Learned estimates of DFT results for possibly hypothetical materials (not simulated directly).

tetragonal zirconia-type ZrO₂(101)–Cu(001) interface / ML-r²SCAN+rVV10 (remark: this method failed a lab check) / work of separation: 1.05 J/m²